Surrogate-model predictions

1. zinc-blende SiGe (F-43m), Al on Ge's site next to interstitial O, an ordered alloy: ML-estimated HSE06 binding energy for Al_Ge(-1) + O_i(0) → Al_Ge–O_i(-1) 0.54 eV
2. zinc-blende CdTe (F-43m), first-neighbour pair formed by the As-on-Cd substitution and one F atom in place of a host Te atom: surrogate HSE06 binding energy (positive if they attract) (As_Cd(-1) + F_Te(+1) → As_Cd–F_Te(0)) 1.05 eV
3. diamond cubic Si (Fd-3m), single Au atom replacing Si adjacent to the Co_i defect: surrogate HSE06 binding energy (positive if they attract) (Au_Si(0) + Co_i(+1) → Au_Si–Co_i(+1)) 0.65 eV
4. beta-Ga2O3 (C2/m), complex of aluminum replacing a gallium atom and substitutional molybdenum on the gallium sublattice: ML-estimated HSE06 binding energy of the complex formed via Al_Ga(0) + Mo_Ga(+3) → Al_Ga–Mo_Ga(+3) -0.08 eV
5. α-quartz SiO2 (P3221), complex of magnesium replacing a silicon atom and substitutional sodium on the silicon sublattice: ML-predicted HSE06 binding energy for Mg_Si(-1) + Na_Si(-1) → Mg_Si–Na_Si(-2) 2.15 eV
6. crystalline InGaZnO4, with Ga and Zn ordered in rows, one Sc atom in place of a host In atom immediately neighbouring one O atom in an interstitial position: ML-estimated HSE06 binding energy (positive if they attract) (Sc_In(+1) + O_i(+1) → Sc_In–O_i(+2)) 0.55 eV
7. zinc-blende InP, O at a site normally held by P directly beside Sb occupying one In site: surrogate HSE06 binding energy (positive if they attract) (O_P(0) + Sb_In(+1) + e⁻ → O_P–Sb_In(0)) 1.29 eV
8. wurtzite AlN, Sc_Al-Si_N complex: ML-estimated HSE06 complex binding energy for total charge +3 0.81 eV
9. zinc-blende ZnS (F-43m), Al_Zn substitution paired with niobium replacing a zinc atom: ML-HSE06 equilibrium binding energy at the valence band's top -0.32 eV
10. monoclinic HfO2, K substituting for Hf beside Ca substituting for Hf: ML-estimated HSE06 binding energy (positive if they attract) (Fermi level at mid-gap) -1 eV
11. zinc-blende GaSb, oxygen atom at an interstitial site next to an extra, interstitial antimony atom: ML-estimated HSE06 reaction energy gain for O_i(0) + Sb_i(+1) → O_i–Sb_i(+1) 0.4 eV
12. h-BN, C on the N site paired with substitutional Cl on the N sublattice: ML-estimated HSE06 charge-conserving binding energy for C_N(-1) + Cl_N(+2) → C_N–Cl_N(+1) 2.41 eV
13. c-In2O3, first-neighbour pair formed by the Al_In substitutional defect and the N_i defect: estimated HSE06 binding energy of the +3 complex 0.86 eV
14. germanium, zinc atom occupying a germanium site paired with an extra, interstitial carbon atom: ML-predicted HSE06 fixed-charge binding energy (q = -1) 1.08 eV
15. α-Al2O3 (R-3c), complex of Fe at an Al site and a Fe atom occupying an Al site: ML-predicted HSE06 binding energy of the -1 complex 0.39 eV
16. diamond, Be_C-H_C pair: estimated HSE06 energy released by the reaction Be_C(-2) + H_C(-1) → Be_C–H_C(-3) -0.77 eV
17. m-ZrO2, In_Zr substitutional defect with substitutional Ga on the Zr site as its nearest neighbour: ML-HSE06 binding energy associated with Ga_Zr(-1) + In_Zr(-1) → Ga_Zr–In_Zr(-2) -0.02 eV
18. cubic Y2O3, Li on Y's site next to Ti on Y's site: estimated HSE06 binding energy (positive if they attract) (Li_Y(+1) + Ti_Y(+1) → Li_Y–Ti_Y(+2)) 0.44 eV
19. 4H-SiC, Ga_C substitution next to a P_C substitution: ML-HSE06 binding energy (positive if they attract) (Fermi level at the conduction band's bottom) 0.33 eV
20. In0.5Ga0.5As, with In and Ga in alternate (001) planes (the real alloy is mostly random), zinc on the gallium site beside substitutional lanthanum on the indium sublattice: ML-predicted HSE06 binding energy, neutral complex from neutral partners 0.06 eV
21. rutile TiO2, substitutional Al on the Ti sublattice next to substitutional Ca on the Ti sublattice: ML-estimated HSE06 binding energy (positive if they attract) (between neutral defects) 0.66 eV
22. Hf0.5Zr0.5O2 in hafnia's polar orthorhombic form, with Hf and Zr in alternate (001) planes, titanium atom occupying a zirconium site paired with a cobalt atom at an interstitial site: ML-HSE06 pair binding energy (Ti_Zr(-1) + Co_i(+1) → Ti_Zr–Co_i(0)) 0.55 eV
23. 2H-WS2, Si occupying one W site in the first coordination shell of the Al_W substitutional defect: ML-HSE06 binding energy (positive if they attract) (Al_W(-1) + Si_W(-1) → Al_W–Si_W(-2)) 0.09 eV
24. hafnon, HfSiO4, one Re atom in place of a host Si atom adjacent to one Sn atom in place of a host Hf atom: estimated HSE06 fixed-charge binding energy (q = -4) -0.4 eV